At the ML-r²SCAN+rVV10 level, GaSn2Te3 (Immm) shows a K/μ of 2.07.